Task: estimate the ML-r²SCAN+rVV10 with HSE06 band edges result for P-31m InSiTe3(0001) on F-43m AgI(110), fit 2.
Answer: valence offset (film less substrate) 0.24 eV

Task: estimate the ML-DFT-r2SCAN result for GaAuCa2 in P4/mmm.
Answer: estimated band gap 0.00 eV

Task: estimate the ML-r²SCAN+rVV10 result for Sr3Te2S in P-3m1 (for T = 300 K).
Answer: isotopically pure lattice thermal conductivity 4.8 W/(m K)

Task: estimate the ML-HSE06+SOC result for Si0.8125Ge0.1875/Si0.71875Ge0.28125 on Si0.75Ge0.25(001) (remark: this method failed a lab check).
Answer: hole barrier from the first layer into the second -0.07 eV

Task: estimate the ML-G0W0 with spin-orbit coupling result for InLiCs2P2 in P-1.
Answer: estimated band gap 2.14 eV

Task: estimate the ML-DFT-r2SCAN result for Fe3CaB2 in P6422.
Answer: formation energy -0.10 eV per atom

Task: estimate the ML-DFT-r2SCAN result for a neutral missing Ti atom (VTi) in NbTi3C4 in Cmmm (Ti-rich).
Answer: formation energy 6.98 eV

Q: What does ML-DFT-r2SCAN give for ZrRhPdPt in Pmmm?
A: The estimated band gap is 0.00 eV.

Q: What does ML-DFT-r2SCAN give for Zn9Co2In3 in Immm?
A: The plasma frequency is 3.76 eV.

Q: What does ML-r²SCAN+rVV10 give for InLa2SrTe2 in P-3m1?
A: The bulk modulus is 45.3 GPa.

Q: What does ML-DFT-r2SCAN give for Ni4Zr3Sb7(11-20) in P63?
A: The surface energy is 0.94 J/m².

Task: estimate the ML-r²SCAN+rVV10 result for P42/mnm Ti2N(110) on Pm-3m Ba3SnO(100) (remark: this method failed a lab check).
Answer: work of separation 2.18 J/m²

Task: estimate the ML-DFT-r2SCAN result for non-crystalline B25Fe53Ga8Sc14 (remark: a learned potential made the glass).
Answer: density 6.15 g/cm³

Task: estimate the ML-DFT-r2SCAN result for Sn2Pt3La2(112) in Cmcm.
Answer: surface energy 0.93 J/m²

Q: What does ML-DFT-HSE06 give for GaIn31N32(221) in Pm-3m (from the bulk band edges)?
A: The ionization potential is 5.38 eV.

Task: estimate the ML-DFT-r2SCAN result for a neutral missing Ti atom (VTi) in AgRh2Ti in P42/mmc (Ti-rich).
Answer: formation energy 4.10 eV